Values estimated by a neural network.

When the Ga₀.₄₃₇₅In₀.₅₆₂₅As/Zn₀.₁₈₇₅Mg₀.₈₁₂₅Se₀.₈₇₅Te₀.₁₂₅ heterojunction, strained to InP (001) is calculated with ML-HSE06 with spin–orbit coupling (remark: this method failed a lab check), the valence band offset of In₀.₅₆₂₅Ga₀.₄₃₇₅As with respect to Zn₀.₁₈₇₅Mg₀.₈₁₂₅Se₀.₈₇₅Te₀.₁₂₅ is 1.3 eV.

We ran ML-HSE06 with spin–orbit coupling on the Si₀.₆₅₆₂₅Ge₀.₃₁₂₅Sn₀.₀₃₁₂₅/Ge₀.₀₆₂₅Si₀.₉₃₇₅ heterojunction, strained to Si₀.₇₅Ge₀.₂₅ (001) (remark: this method failed a lab check) and found that its valence band offset of Si₀.₆₅₆₂₅Ge₀.₃₁₂₅Sn₀.₀₃₁₂₅ with respect to Si₀.₉₃₇₅Ge₀.₀₆₂₅ is 0.3 eV.

When InAs0.0625P0.9375/InAs0.6875P0.3125 on InP(110) is calculated with ML-HSE06 with spin–orbit coupling (remark: this method failed a lab check), the valence band offset of InAs₀.₀₆₂₅P₀.₉₃₇₅ with respect to InAs₀.₆₈₇₅P₀.₃₁₂₅ is -0.4 eV.

When the Al₀.₄₃₇₅In₀.₅₆₂₅As/Ga₀.₇₅Al₀.₂₅As heterojunction, strained to Al₀.₂₅Ga₀.₇₅As (110) is calculated with ML-HSE06 with spin–orbit coupling (remark: this method failed a lab check), the valence band offset of In₀.₅₆₂₅Al₀.₄₃₇₅As with respect to Al₀.₂₅Ga₀.₇₅As is 0.2 eV.

When the GaAs/GaP₀.₄₃₇₅As₀.₅₆₂₅ heterojunction, strained to Al₀.₆₈₇₅Ga₀.₃₁₂₅P (001) is calculated with ML-HSE06 with spin–orbit coupling (remark: this method failed a lab check), the valence band offset of GaAs with respect to GaAs₀.₅₆₂₅P₀.₄₃₇₅ is 0.3 eV.

When InAs0.375P0.625/MgSe0.625Te0.375 on Zn0.25Cd0.75Se(001) is calculated with ML-HSE06 with spin–orbit coupling (remark: this method failed a lab check), the valence band offset of InAs₀.₃₇₅P₀.₆₂₅ with respect to MgSe₀.₆₂₅Te₀.₃₇₅ is 0.7 eV.

When the CdTe/Mg₀.₂₅Cd₀.₇₅Te heterojunction, strained to MgSe₀.₁₈₇₅Te₀.₈₁₂₅ (110) is calculated with ML-HSE06 with spin–orbit coupling (remark: this method failed a lab check), the valence band offset of CdTe with respect to Cd₀.₇₅Mg₀.₂₅Te is 0.2 eV.

When the Sn₀.₀₉₃₇₅Ge₀.₉₀₆₂₅/AlP₀.₁₈₇₅As₀.₈₁₂₅ heterojunction, strained to GaAs (110) is calculated with ML-HSE06 with spin–orbit coupling (remark: this method failed a lab check), the valence band offset of Ge₀.₉₀₆₂₅Sn₀.₀₉₃₇₅ with respect to AlAs₀.₈₁₂₅P₀.₁₈₇₅ is 1.5 eV.

When In0.3125Al0.6875As0.375P0.625/AlAs0.8125P0.1875 on InP(001) is calculated with ML-HSE06 with spin–orbit coupling (remark: this method failed a lab check), the valence band offset of In₀.₃₁₂₅Al₀.₆₈₇₅As₀.₃₇₅P₀.₆₂₅ with respect to AlAs₀.₈₁₂₅P₀.₁₈₇₅ is 0.0 eV.

We ran ML-HSE06 with spin–orbit coupling on the Ga₀.₈₇₅In₀.₁₂₅As/Al₀.₂₅In₀.₇₅As heterojunction, strained to GaAs (001) (remark: this method failed a lab check) and found that its valence band offset of In₀.₁₂₅Ga₀.₈₇₅As with respect to In₀.₇₅Al₀.₂₅As is -0.1 eV.

When Hg0.0625Cd0.9375S/MgS on InP(001) is calculated with ML-HSE06 with spin–orbit coupling (remark: this method failed a lab check), the valence band offset of Hg₀.₀₆₂₅Cd₀.₉₃₇₅S with respect to MgS is 0.8 eV.

We ran ML-HSE06 with spin–orbit coupling on the Si/Ge₀.₈₄₃₇₅Si₀.₁₅₆₂₅ heterojunction, strained to Ge (001) (remark: this method failed a lab check) and found that its valence band offset of Si with respect to Si₀.₁₅₆₂₅Ge₀.₈₄₃₇₅ is -0.4 eV.

We ran ML-HSE06 with spin–orbit coupling on the GaSb₀.₆₈₇₅As₀.₃₁₂₅/Ga₀.₆₈₇₅Al₀.₃₁₂₅Sb heterojunction, strained to AlSb (001) (remark: this method failed a lab check) and found that its valence band offset of GaAs₀.₃₁₂₅Sb₀.₆₈₇₅ with respect to Al₀.₃₁₂₅Ga₀.₆₈₇₅Sb is 0.1 eV.

When the In₀.₂₅Ga₀.₇₅As₀.₀₆₂₅Sb₀.₉₃₇₅/MgTe₀.₅₆₂₅Se₀.₄₃₇₅ heterojunction, strained to GaSb (001) is calculated with ML-HSE06 with spin–orbit coupling (remark: this method failed a lab check), the valence band offset of In₀.₂₅Ga₀.₇₅As₀.₀₆₂₅Sb₀.₉₃₇₅ with respect to MgSe₀.₄₃₇₅Te₀.₅₆₂₅ is 1.7 eV.

We ran ML-HSE06 with spin–orbit coupling on Mg0.125Zn0.875O/Mg0.25Zn0.75O on GaN(10−10) (remark: this method failed a lab check) and found that its valence band offset of Mg₀.₁₂₅Zn₀.₈₇₅O with respect to Mg₀.₂₅Zn₀.₇₅O is 0.1 eV.

We ran ML-HSE06 with spin–orbit coupling on the GaSb₀.₈₁₂₅As₀.₁₈₇₅/CdSe heterojunction, strained to GaSb (110) (remark: this method failed a lab check) and found that its valence band offset of GaAs₀.₁₈₇₅Sb₀.₈₁₂₅ with respect to CdSe is 1.4 eV.